Surrogate-model predictions

A Cr_Si-F_i pair in Si-I was studied in surrogate HSE, where its binding energy Eb for neutral pair from neutral constituents (> 0 is attractive) equals 1.19 eV.
Within ML-estimated HSE, a W_Hf-v_O pair in HfO2 [Pca2_1] (remark: shallow levels aren't counted) is found to have a trap depth Ec − Et (+4/+3) of 3.44 eV.
Within estimated r²SCAN, migration of the S interstitial in C [Fd-3m] (diamond-cubic, doubly negative) is found to have a migration barrier of 4.07 eV.
Within ML-predicted HSE, a substitutional vanadium impurity next to the Fe interstitial in diamond-cubic Ge is found to have a binding energy Eb for vanadium_Ge^+1 + Fe_i^+1 -> (vanadium_Ge–Fe_i)^+2 (> 0 is attractive) of 0.14 eV.
N on P's site next to Ta on In's site in zinc-blende InP [F-43m] was studied in estimated HSE, where its binding energy Eb for N_P^0 + Ta_In^0 -> (N_P–Ta_In)^0 (> 0 is attractive) equals 0.34 eV.
An Ag_Ga-v_Ga pair in zincblende GaAs was studied in ML-estimated HSE (remark: shallow levels aren't counted), where its trap level Et − Ev (-2/-3) equals 0.79 eV.
Within ML-HSE, an O_N-Ta_Ga pair in alpha-GaN is found to have a binding energy Eb for O_N^+1 + Ta_Ga^+1 -> (O_N–Ta_Ga)^+2 (> 0 is attractive) of -0.51 eV.
A B-for-Si substitution next to a vanadium-for-C substitution in 4H-SiC was studied in ML-HSE (remark: shallow levels aren't counted), where its trap level Et − Ev (+2/+1) equals 0.11 eV.